Surrogate-model predictions

Q: What does ML-HSE06 give for the Al_Hf-Sr_Hf pair in monoclinic HfO2 (remark: shallow levels aren't counted)?
A: The 0/-1 level, VBM-referenced is 0.8 eV.

Q: What does ML-predicted HSE06 give for a complex of Sn on the Si site and interstitial Mn in c-Si?
A: The binding energy (positive if they attract) (Sn_Si(0) + Mn_i(+1) → Sn_Si–Mn_i(+1)) is 0.17 eV.

Q: What does surrogate HSE06 give for the 1NN complex of one Sr atom in place of a host Ga atom with Ta substituting for Ga in wurtzite GaN?
A: The binding energy (positive if they attract) (Fermi level at the conduction band's bottom) is 0.47 eV.

Task: estimate the ML-predicted r2SCAN result for Co in interstitial configuration with charge +2 in Si2N2O (orthorhombic).
Answer: migration enthalpy 0.44 eV

Q: What does estimated HSE06 give for Pd occupying one Si site paired with substitutional O on the C site at nearest-neighbour distance in 4H-SiC (remark: shallow levels aren't counted)?
A: The -1/-2 level relative to the VBM is 3.06 eV.

Q: What does ML-estimated r2SCAN give for P substituting O and migrating via a O vacancy, q = +1 in HfSiO4 [I41/amd] (zircon-type)?
A: The migration barrier is 2.43 eV.

Q: What does ML-estimated HSE06 give for a nearest-neighbor pair of tantalum replacing a boron atom and oxygen on the nitrogen site in h-BN [P63/mmc]?
A: The fixed-charge binding energy for O_N(+1) + Ta_B(0) → O_N–Ta_B(+1) is 1.59 eV.

Task: estimate the ML-estimated HSE06 result for Ti migration by the interstitial mechanism in AlN [P63mc] (wurtzite, charge 0).
Answer: migration energy 2.15 eV

Task: estimate the ML-predicted HSE06 result for a complex of a single Si atom replacing La and one C atom in place of a host O atom at nearest-neighbour separation in hexagonal La2O3.
Answer: binding energy (positive if they attract) (C_O(-1) + Si_La(+1) → C_O–Si_La(0)) 1.34 eV

Q: What does ML-predicted HSE06 give for Ba on Ga's site next to N on O's site in β-Ga2O3?
A: The binding energy (positive if they attract) (between neutral defects) is 0.97 eV.

Task: estimate the ML-HSE06 result for P replacing an O atom paired with Sn on the Zn site in wurtzite ZnO (remark: shallow levels aren't counted).
Answer: transition level above valence band (+2/+1) 0.36 eV

Q: What does estimated HSE06 give for a complex of substitutional F on the O sublattice and Re substituting for In in bixbyite In2O3?
A: The Fermi-level-dependent binding energy at mid-gap is -1.16 eV.

Q: What does ML-estimated HSE06 give for Ga on C's site next to In on C's site in diamond?
A: The binding energy (positive if they attract) (Fermi level at mid-gap) is 0.5 eV.

Task: estimate the estimated HSE06 result for As on Ga's site next to a vacancy of As in zinc-blende GaAs [F-43m].
Answer: complex binding energy, As_Ga(0) + v_As(+1) → As_Ga–v_As(+1) 1.67 eV

Q: What does ML-predicted HSE06 give for W on Zr's site next to interstitial Cr in monoclinic ZrO2 (remark: shallow levels aren't counted)?
A: The thermodynamic charge transition level (0/-1) from the valence band is 4.55 eV.

Q: What does ML-predicted HSE06 give for Y on In's site next to interstitial Be in zinc-blende InP (remark: shallow levels aren't counted)?
A: The +2/0 level relative to the VBM is 1.34 eV.

Task: estimate the ML-HSE06 result for the Be_Al-Cl_O pair in θ-Al2O3.
Answer: binding energy of the +1 complex 0.99 eV

Task: estimate the surrogate HSE06 result for one Sn atom in place of a host Si atom directly beside an extra H atom between lattice sites in β-Si3N4 (remark: shallow levels aren't counted).
Answer: -1/-3 ionization level above the VBM 5.14 eV

Task: estimate the ML-HSE06 result for the 1NN complex of the As-on-Mo substitution with Ta on the Mo sublattice in bulk 2H-MoS2.
Answer: pair binding energy at total charge -1 0.04 eV

Q: What does surrogate r2SCAN give for substitutional As on the Te sublattice diffusing with a Te vacancy with charge +3 in zinc-blende ZnTe?
A: The energy barrier for diffusion (excluding formation) is 1.35 eV.

Task: estimate the ML-estimated HSE06 result for a nearest-neighbor pair of Hf replacing a Ga atom and a Fe_In substitution in InGaZnO4 [P2/m] (an ordered alloy) (remark: shallow levels aren't counted).
Answer: +2/+1 level relative to the VBM 0.1 eV

Q: What does ML-predicted HSE06 give for C substituting for As and the Li_Al substitutional defect side by side in zinc-blende AlAs?
A: The binding energy of the -3 complex is -0.94 eV.